Formula	Theory	Remark	Result
cubic AlSb(111)A on top of rhombohedral KErS2(0001)	ML-r2SCAN+rVV10 with HSE06 band edges	4f levels left out	E_v(AlSb) - E_v(KErS2) -0.66 eV
InAs0.5625P0.4375/ZnSe0.8125Te0.1875, coherently strained to (001)-oriented InP	ML-HSE06 + spin-orbit coupling	this method failed a lab check	E_c(ZnSe0.8125Te0.1875) - E_c(InAs0.5625P0.4375) 0.63 eV